Surrogate-model predictions

baddeleyite (zirconium dioxide), Te-W pair (Te$_\text{O}$–W$_\text{Zr}$)
functional: estimated HSE
remark: shallow levels aren't counted
transition level (+4/+6) above E$_{v}$: 0.79 eV

monoclinic HfO2 (space group P21/c), Cd on Hf's site next to interstitial O
functional: ML-predicted HSE
remark: shallow levels aren't counted
double acceptor level (-2/-1) above E$_{v}$: 1.66 eV

4H-SiC (space group P63mc), Be on Si's site next to interstitial Mn
functional: surrogate HSE
remark: shallow levels aren't counted
acceptor level (-1/0) above E$_{v}$: 1.95 eV

α-aluminum oxide, Be-Y pair (Be$_\text{Al}$–Y$_\text{Al}$)
functional: ML-HSE
remark: shallow levels aren't counted
double donor level (+1/+2) above E$_{v}$: 0.33 eV